## samarium sesquioxide [#167]
ML-hybrid DFT (HSE06) results
remark: 4f levels left out
predicted band gap: 5.59 eV